# Properties predicted by machine learning (not calculations)

Compound & Space group & Case & Theory & Remark & Result \\
\hline
SrCaTiO4 & P4/nmm & (111) surface & ML-r2SCAN & - & VBM depth below vacuum 4.97 eV \\
Al0.25Ga0.75As0.0625Sb0.9375/Al0.5625In0.4375As0.1875Sb0.8125, (110) orientation, at the in-plane lattice constant of InAs & - & - & ML-HSE06 + SOC & this method failed a lab check & CBM of Al0.5625In0.4375As0.1875Sb0.8125 relative to Al0.25Ga0.75As0.0625Sb0.9375 0.11 eV \\
Fd-3m Si(111) on R-3c AlF3(0001) & - & - & ML-r2SCAN+rVV10 & this method failed a lab check & work of separation 1.15 J m⁻² \\
glassy Te0.78Ge0.17Sb0.05 & - & - & ML-r2SCAN+D3 & a learned potential made the glass & formation energy per atom (ΔEf) 0.08 eV per atom \\